Approximate values: calculated results with some random noise added.

What does approximate r²SCAN give for the dopant energy at the interface relative to that in bulk Si0.75Ge0.25 of the bromine interstitial defect at the interface formed by Si0.75Ge0.25 on the (001) face of silicon (1.69×10¹⁴ per cm²) (remark: the alloy is an ordered stand-in)? about 0.00 eV.
With exchange and correlation described by approximate r²SCAN, the dopant energy at the interface relative to that in bulk AlN for As substituting for N at the AlN/GaN(0001) heterointerface (2.85×10¹⁴ per cm²) is -1.53 eV.
Estimated dopant energy at the interface relative to that in bulk In0.5Al0.5As for the Sc-for-Al or Sc-for-In substitution at the heterointerface of In0.5Al0.5As on (001)-oriented InP (1.43×10¹⁴ per cm²) (approximate r²SCAN): -0.17 eV.
Within approximate HSE, the dopant energy at the interface relative to that in bulk Si0.25Ge0.75 for In substituting for Ge or Si at the interface of Ge grown on Si0.25Ge0.75(001) (1.59×10¹⁴ per cm²) (remark: the alloy is an ordered stand-in) comes to -0.12 eV.
Estimated dopant energy at the interface relative to that in bulk Al0.25Ga0.75As for O substituting for As at the Al0.25Ga0.75As/GaAs(001) heterointerface (0.78×10¹⁴ per cm²) (approximate r²SCAN): about 0.0 eV.
In the case of the Ge-for-Ga or Ge-for-In substitution at the heterointerface of In0.5Ga0.5P on (001)-oriented GaAs (1.56×10¹⁴ per cm²), the dopant energy at the interface relative to that in bulk GaAs from approximate HSE is about -0.08 eV.
For the fluorine interstitial at the interface between In0.5Al0.5As and the In0.5Ga0.5As(001) substrate (0.72×10¹⁴ per cm²), the approximate r²SCAN dopant energy at the interface relative to that in bulk In0.5Ga0.5As is -0.7 eV.
The approximate HSE data give the dopant energy at the interface relative to that in bulk In0.5Ga0.5P for the fluorine interstitial at the interface between In0.5Ga0.5P and the GaAs(001) substrate (1.56×10¹⁴ per cm²) as about -0.22 eV.
[approximate HSE] The dopant energy at the interface relative to that in bulk Al0.5Ga0.5As for the In-for-Al or In-for-Ga substitution at the heterointerface of Al0.5Ga0.5As on (001)-oriented GaAs (1.56×10¹⁴ per cm²) is 0.05 eV.
The predicted dopant energy at the interface relative to that in bulk Al0.25Ga0.75As for Bi substituting for As at the Al0.25Ga0.75As/GaAs(001) heterointerface (1.56×10¹⁴ per cm²), using approximate HSE, is about -0.07 eV.
In this work, the dopant segregation energy (interface minus Si bulk) for the Ge/Si(001) heterostructure with an interfacial Ge or Si atom replaced by S (0.84×10¹⁴ per cm²) at the approximate r²SCAN level is 0.02 eV.
The table lists the approximate r²SCAN dopant energy at the interface relative to that in bulk AlAs for Sc in place of Al or Ga at the interface of AlAs on GaAs(001) (1.56×10¹⁴ per cm²) as 0.05 eV.
The entry for the copper interstitial at the interface between In0.5Al0.5As and the In0.5Ga0.5As(001) substrate (0.72×10¹⁴ per cm²) records the approximate r²SCAN dopant energy at the interface relative to that in bulk In0.5Al0.5As as about 0.01 eV.
Note that the approximate HSE dopant segregation energy (interface minus Si bulk) for As substituting for Ge or Si at the Si0.5Ge0.5/Si(110) heterointerface (1.19×10¹⁴ per cm²) (remark: the alloy is an ordered stand-in) is about 0.0 eV.
With approximate r²SCAN, the dopant segregation energy (interface minus Si bulk) for the fluorine interstitial defect at the interface formed by Si0.5Ge0.5 on the (001) face of silicon (0.84×10¹⁴ per cm²) (remark: the alloy is an ordered stand-in) is about 0.0 eV.
